Machine-learning estimates, not calculations

| Formula | Space group | System | Functional | Remark | Transition level below conduction band (+4/+3) [eV] |
|---|---|---|---|---|---|
| HfO2 | Pca21 | W on Hf's site next to interstitial Ni | surrogate HSE06 | shallow levels aren't counted | 4.09 |